Surrogate-model predictions

4H-SiC, complex formed by a silicon vacancy and antimony replacing silicon; ML-HSE06; pair binding energy ((Sb_Si–V_Si)³⁻ from Sb_Si⁺ + V_Si⁴⁻, > 0 is attractive) 2.01 eV
zinc blende SiGe in F-43m, complex formed by a silicon vacancy and tin replacing germanium, an ordered alloy; ML-HSE06; pair binding energy ((Sn_Ge–V_Si)²⁻ from Sn_Ge⁰ + V_Si²⁻, > 0 is attractive) 0.75 eV